Approximate values from a learned model for real and hypothetical materials (not first-principles results):

ML-r2SCAN run on monoclinic IrSi3P3(101) surface (P21), from the bulk band edges finished: ionization potential = 5.63 eV
ML-HSE06 run on monoclinic BaNiTeO6 (P21/c) finished: predicted band gap = 2.93 eV